# Learned estimates of DFT results for possibly hypothetical materials

When monoclinic CrSnF5 [#15] is calculated with ML-r2SCAN+U, the me* is 1.99 mₑ.

We ran ML-r2SCAN with hybrid band edges on the SrxCa1−xO (x = 0.8)–GaN interface (remark: a learned potential made the glass; this method failed a lab check) and found that its conduction-band edge of Sr0.8Ca0.2O1 above that of GaN is 0.99 eV.

When amorphous W51Zr34Ca8Zn7 oxide is calculated with ML-r2SCAN+rVV10 (remark: a learned potential made the glass), the Young's modulus E is 58 GPa.

We ran ML-DFT-PBEsol on the (30-32) surface of ZrCoSn [P-62m] and found that its work function φ is 4.15 eV.